Surrogate-model predictions

GaAs (gallium arsenide), sodium–hydrogen defect pair (Na_Ga–H_i) by ML-hybrid DFT (HSE06) -> binding energy of the complex (Na_Ga⁻¹ + H_i⁺¹ ⇌ (Na_Ga–H_i)⁰, energy cost of separating the pair) 1.09 eV
α-alumina in R-3c, #167, bromine–hafnium defect pair (Br_O–Hf_Al) by surrogate hybrid DFT (HSE06) -> binding energy of the complex (neutral pair from neutral constituents, energy cost of separating the pair) 1.91 eV
AlN (aluminum nitride), tin–zirconium defect pair (Sn_Al–Zr_Al) by ML-estimated hybrid DFT (HSE06) -> binding energy of the complex (neutral pair from neutral constituents, energy cost of separating the pair) 1.44 eV
m-hafnium oxide, lithium–niobium defect pair (Li_Hf–Nb_Hf) by ML-predicted hybrid DFT (HSE06) -> binding energy of the complex (Li_Hf⁻³ + Nb_Hf⁰ ⇌ (Li_Hf–Nb_Hf)⁻³, energy cost of separating the pair) 0.23 eV
4H-SiC in P63mc, Pt on Si's site next to S on C's site by estimated hybrid DFT (HSE06) -> binding energy of the complex (Pt_Si⁰ + S_C⁺² ⇌ (Pt_Si–S_C)⁺², energy cost of separating the pair) 0.77 eV
beta-silicon nitride in P63/m, #176, boron–vacancy defect pair (B_Si–V_Si) by surrogate hybrid DFT (HSE06) -> binding energy of the complex (n-type limit, EF = Ec, energy cost of separating the pair) -1.72 eV
diamond cubic Si in Fd-3m, As on Si's site next to Pd on Si's site by ML-hybrid DFT (HSE06) -> binding energy of the complex (neutral pair from neutral constituents, energy cost of separating the pair) 1.06 eV
rutile tin dioxide, fluorine–sodium defect pair (F_O–Na_Sn) by ML-estimated hybrid DFT (HSE06) -> binding energy of the complex (n-type limit, EF = Ec, energy cost of separating the pair) 2.01 eV
GaN (gallium nitride), aluminum–molybdenum defect pair (Al_Ga–Mo_Ga) by estimated hybrid DFT (HSE06) -> binding energy of the complex (neutral pair from neutral constituents, energy cost of separating the pair) 0.02 eV